Estimates for ideal, clean interfaces

Ti (0001) [P6₃/mmc]/LaPd₃ (111) [Pm3̄m] interface
functional: surrogate r2SCAN+rVV10
separation work: 3.65 J m-2